Neural-network predictions for known or invented materials (not simulated directly):

compound & symmetry & case & functional & change of the net moment by a vacancy [μB] \\
\hline
LiMgO$_{2}$ & C2/m & V$_{\mathrm{O}}^{0}$ & ML-r²SCAN+U & -0.020 \\
distrontium silicate & Pnma & V$_{\mathrm{O}}^{0}$ & ML-r2SCAN & 0.003 \\